Estimates, from a fitted model

For each compound: ML-estimated direct bandgap [eV]; ML-estimated Debye temperature [kelvin]
Cl0.0028I0.0252Pb0.996S0.976: 1.0 188
Be3SbN: 1.7 509